These calculated values have been blurred a little, so none is exact.

Approximate r²SCAN | F on O's site next to Ta on Hf's site in HfZrO4 (Pc, an ordered alloy) (remark: F_O–Ta_Hf(-6) may not be converged; some electrons of F_O–Ta_Hf(-6) may be the host's own) | E(−2/−6) - E_VBM | about 4.23 eV
System: the complex formed by Au on a lattice site and S on a lattice site in diamond cubic Si; functional: approximate HSE; E(0/−1) - E_VBM: about 0.91 eV.
The approximate r²SCAN result for the E(+3/+1) - E_VBM of C on Si's site next to a vacancy of N in β-Si3N4 (P63/m) (remark: C_Si–v_N can rearrange into a lower defect) is -0.13 eV.
The approximate PBE0 functional places the E(+1/0) - E_VBM for Sr on La's site in rhombohedral LaAlO3 (R-3c) at about 0.0 eV.
Density functional theory with approximate PBE0 puts the E(+1/−1) - E_VBM for Ge on La's site in hexagonal La2O3 (P-3m1) at about 3.9 eV.
At the approximate PBE0 level, the E(+2/0) - E_VBM for the complex formed by a Hf dopant on an Al site and a Si dopant on an Al site in theta-Al₂O₃ is 4.4 eV.
Approximate PBE0 predicts the E(+3/0) - E_VBM for the complex formed by a N dopant on an O site and H in an interstitial position in bixbyite In₂O₃ (Ia3̄) to be 1.37 eV.
The approximate HSE prediction for the E(+4/+2) - E_VBM of the complex formed by a La dopant on a Zr site and a N dopant on an O site in monoclinic HfZrO₄ (Pc, ordered arrangement of the alloy atoms) (remark: La_Zr–N_O(+4) has rearranged away from the named sites; La_Zr–N_O(+4) may not be converged) is 1.32 eV.
Using approximate PBE0, we find that the E(+2/+1) - E_VBM for the complex formed by a Mg dopant on a Si site and Cu in an interstitial position in alpha-quartz SiO₂ (P3₂21) (remark: Mg_Si–Cu_i(+1) can rearrange into a lower defect; Mg_Si–Cu_i can rearrange into a lower defect) is about 0.90 eV.
For the E(−4/−5) - E_VBM of a vacancy of Si next to interstitial O in beta-Si3N4 (P63/m) (remark: v_Si–O_i(-4) may not be converged; the host may rearrange around v_Si–O_i(-5); v_Si–O_i(-5) may not be converged; v_Si–O_i can rearrange into a lower defect), approximate PBE0 yields 4.7 eV.
The approximate PBE0 number for the E(0/−1) - E_VBM of the complex formed by a C dopant on a N site and a N monovacancy in h-BN (P6₃/mmc) (remark: C_N–v_N(0) has rearranged away from the named sites; C_N–v_N(-1) has rearranged away from the named sites) is 5.2 eV.
For the E(+1/0) - E_VBM for Hf on Y's site next to Zr on Y's site in cubic Y2O3 (Ia-3), the approximate HSE value is 5.63 eV.
Our approximate r²SCAN estimate of the E(0/−1) - E_VBM for Pt on a lattice site in diamond cubic Si is about 1.2 eV.
Here the E(0/−2) - E_VBM for the complex formed by H in an interstitial position and H in an interstitial position in h-BN is given by approximate PBE0 as 5.39 eV.
Within approximate HSE, the E(−1/−2) - E_VBM for Zn on Al's site next to a vacancy of O in alpha-Al2O3 (R-3c) (remark: at or just beyond a band edge in HSE06) comes to 7.91 eV.
For the E(+1/0) - E_VBM of Pd on a lattice site in diamond cubic Si (Fd3̄m), approximate r²SCAN yields 0.17 eV.
For the complex formed by a Si dopant on a Zr site and an O self-interstitial in monoclinic ZrO₂, approximate HSE gives the E(0/−2) - E_VBM as about 2.60 eV.
